Machine-learning estimates, not calculations

## orthorhombic P<sub>2</sub>O<sub>5</sub>(100) with a rhombohedral AlF<sub>3</sub>(10-14) overlayer
ML-r2SCAN+rVV10 results
work of separation: 0.87 J/m²

## orthorhombic CaAg(001) with a hexagonal WN(10-12) overlayer
ML-r2SCAN+rVV10 results
work of separation: 2.42 J/m²

## Pd(001) deposited on Ta<sub>2</sub>C(0001)
ML-r2SCAN+rVV10 results
remark: this method has passed no lab check, and failed one on pairs that react
work of separation: 5.87 J/m²

## orthorhombic Sr<sub>2</sub>Nb<sub>2</sub>O<sub>7</sub>(010) with a tetragonal AgAlS<sub>2</sub>(101) overlayer
ML-r2SCAN+rVV10 results
work of separation: 0.62 J/m²

## Pnma Pt2Ge3(100) on I4/m Nb4N5(100)
ML-r2SCAN+rVV10 results
work of separation: 2.06 J/m²

## cubic KZnF<sub>3</sub>(110) with a tetragonal ZnSiAs<sub>2</sub>(110) overlayer
ML-r2SCAN+rVV10 results
work of separation: 0.99 J/m²

## tetragonal Nb<sub>5</sub>Te<sub>4</sub>(110) with a marcasite-type CuSe<sub>2</sub>(010) overlayer
ML-r2SCAN+rVV10 results
work of separation: 0.67 J/m²

## cubic Rb<sub>3</sub>AuO(100) with an oP<sub>10</sub>-CrB<sub>4</sub>(101) overlayer
ML-r2SCAN+rVV10 results
remark: this method failed a lab check: work of separation
work of separation: 1.08 J/m²